{"formula": "TiAl(101) on top of Sc2Si2O7(111)", "xc": "ML-r²SCAN+rVV10 with HSE06 band edges", "electron injection barrier [eV]": 1.70}